{"compound": "CNa₂Se₃(001) slab", "space_group": "C2/c", "method": "ML-r²SCAN", "γ_surf [J/m^2]": 0.2}
{"compound": "Au₅Ca₂Ga₂", "space_group": "I4̄", "method": "ML-r2SCAN, quasi-harmonic to first order", "direction-averaged linear expansion coefficient αL(300 K) computed with the r2SCAN functional [ppm/K]": 18}
{"compound": "SrHfₓTi₁₋ₓO₃ (x = 0.75)/CaZrₓHf₁₋ₓO₃ (x = 0.75) heterojunction, strained to LaInO₃ (001)", "method": "an ML model of a dielectric-dependent hybrid with spin–orbit coupling", "remark": "this method failed a lab check", "Ev(SrHf₀.₇₅Ti₀.₂₅O₃) - Ev(CaZr₀.₇₅Hf₀.₂₅O₃) [eV]": 0.2}
{"compound": "InIr₆Sb", "space_group": "I4/mcm", "method": "ML-r²SCAN", "modulus of elasticity in shear [GPa]": 106}
{"compound": "As₂Ni₂Sr(107) slab", "space_group": "I4/mmm", "method": "ML-BEEF-vdW, on RPBE's structures", "BEEF-vdW hydrogen adsorption energy E_ads [eV]": 0.2}
{"compound": "HfO₂ with a W₃Zr overlayer", "method": "ML-r²SCAN", "remark": "a learned potential made the glass", "unrelaxed work of separation [J/m^2]": 3.2}
{"compound": "AlGaSb₂(001) with a Hf₅Sn₃ overlayer", "method": "ML-r2SCAN with HSE06 band edges", "remark": "this method failed a lab check", "electron barrier height [eV]": 0.5}
{"compound": "CuF₄Mg", "space_group": "I4/mcm", "method": "ML-r2SCAN+U+rVV10", "predicted energy gap [eV]": 3.6}
{"compound": "melt-quenched amorphous Fe-Co-B-Hf (27 at.% Co, 6 at.% B and 5 at.% Hf, balance Fe)", "method": "ML-r²SCAN", "remark": "a learned potential made the glass", "density [g/cc]": 8.5}
{"compound": "GeS₄Te₄V₄", "space_group": "F4̄3m", "method": "ML-HSE06, on the structure from r2SCAN+rVV10", "HSE06 electronic dielectric constant": 12}
{"compound": "HfIn₂PtRu₂", "space_group": "P4/mmm", "method": "ML-r²SCAN", "plasma energy [eV]": 3.8}
{"compound": "Lu4Si3Pd2Rh3", "space_group": "Pmm2", "method": "ML-r²SCAN", "modulus of elasticity in shear [GPa]": 61}
{"compound": "GaAs0.5625Sb0.4375/Al0.5Ga0.5As0.3125Sb0.6875 on GaSb(110)", "method": "ML-HSE06 with spin–orbit coupling", "remark": "this method failed a lab check", "Ev(GaAs₀.₅₆₂₅Sb₀.₄₃₇₅) - Ev(Al₀.₅Ga₀.₅As₀.₃₁₂₅Sb₀.₆₈₇₅) [eV]": 0.1}
{"compound": "ClOY", "space_group": "Pmmn", "system": "point defect V_{O}", "method": "ML-HSE06", "remark": "further charges may be stable", "acceptor ionization energy (0/-) [eV]": 6.1}
{"compound": "Al₂Se₅Ti", "space_group": "P2₁/c", "method": "ML-HSE06", "electronic dielectric constant": 7.6}
{"compound": "Hf₅LiTi₁₅V₂₄(221) slab", "space_group": "Cmmm", "method": "ML-RPBE", "O adsorption energy (RPBE) [eV]": -3.0}
{"compound": "rhombohedral GaF₃(112̄0)/cubic ScPtSb(110) interface", "method": "ML-r2SCAN+rVV10 with HSE06 band edges", "Ev(GaF₃) - Ev(ScPtSb) [eV]": -6.6}
{"compound": "glassy S-Sb (31 at.% Sb, balance S)", "method": "ML-r2SCAN+rVV10", "remark": "a learned potential made the glass", "ΔEf [eV atom⁻¹]": -0.1}
{"compound": "ZnTe/CdS₁₋ₓTeₓ (x = 0.375) heterojunction, strained to ZnTe (110)", "method": "ML-HSE06 with spin–orbit coupling", "remark": "this method failed a lab check", "Ec(CdS₀.₆₂₅Te₀.₃₇₅) - Ec(ZnTe) [eV]": -1.2}
{"compound": "Ag(111) on La2SiO5(−101) (X1 oxyorthosilicate structure)", "method": "ML-r2SCAN+rVV10 with HSE06 band edges", "electron barrier height [eV]": 3.0}
{"compound": "K₂LaO₁₅Ta₅(210) slab", "space_group": "P4/mbm", "method": "an ML model of the study of adsorption in HSE06 (starting from r2SCAN's structures)", "CO adsorption energy (HSE06) [eV]": -0.6}
{"compound": "YGa on InAlP2(001)", "method": "ML-r2SCAN with HSE06 band edges", "remark": "this method failed a lab check", "electron barrier height [eV]": 0.8}
{"compound": "Pd3P2S8", "space_group": "P-3m1", "system": "Cl on S's site", "method": "ML-r2SCAN+rVV10 with HSE06 band edges", "remark": "further charges may be stable", "(+/0) level relative to the valence band maximum [eV]": 1.9}
{"compound": "monolayer PtS2 on Y(0001)", "method": "ML-r2SCAN+rVV10 with HSE06 band edges", "remark": "this method failed a lab check", "electron barrier height [eV]": 1.6}